# Surrogate-model predictions for materials that may not exist (not calculations)

When FePd<sub>6</sub>In (No. 123) is calculated with ML-DFT (r2SCAN), the smallest principal plasma frequency is 4.5 eV.